Estimated by a model fitted to DFT

[estimated r2SCAN] diamond-cubic C in Fd3̄m, #227, migration of the hafnium interstitial, q = +4: migration barrier = 2.66 eV
[ML-predicted HSE06] MgO, migration of the cobalt interstitial, q = +2: migration barrier = 0.49 eV
[ML-predicted HSE06] tetragonal ZrO₂ in P4₂/nmc, #137, migration of the ruthenium interstitial, q = +2: migration barrier = 2.69 eV
[ML-estimated r2SCAN] ZnTe, migration of the hydrogen interstitial, q = -1: migration barrier = 0.85 eV
[ML-estimated HSE06] SiC in P63mc, Ni migration by the interstitial mechanism, 4H, charge +2: migration barrier = 2.37 eV
[estimated HSE06] zinc-blende BAs in F4̄3m, #216, migration of the antimony interstitial, q = -1: migration barrier = 1.66 eV
[ML-estimated HSE06] corundum Al₂O₃ in R3̄c, #167, migration of the phosphorus interstitial, q = +1: migration barrier = 1.87 eV
[ML-estimated r2SCAN] Sc2O3 in Ia-3, W migration by the interstitial mechanism, bixbyite, charge +3: migration barrier = 2.31 eV
[surrogate r2SCAN] rhombohedral TaLiO₃ in R3c, #161, migration of the ruthenium interstitial, q = +2: migration barrier = 2.61 eV
[estimated r2SCAN] TiSi2 in Fddd, Sn migration by the vacancy mechanism, C54, on Si's site, paired with a vacancy of Si: migration barrier = 1.1 eV
[ML-r2SCAN] Si, silicon-vacancy-assisted migration of silicon-site zirconium, q = 0: migration barrier = 2.19 eV
[ML-r2SCAN] polar orthorhombic HfO₂ in Pca2₁, #29, migration of the bismuth interstitial, q = +1: migration barrier = 1.53 eV
[ML-HSE06] ZnSe, migration of the arsenic interstitial, q = +1: migration barrier = 0.71 eV
[ML-predicted r2SCAN] ordered zinc-blende In₀.₅Ga₀.₅As in P4̄m2, #115, migration of the palladium interstitial, q = +2: migration barrier = 0.58 eV
[ML-predicted r2SCAN] AlAs, migration of the phosphorus interstitial, q = -1: migration barrier = 0.95 eV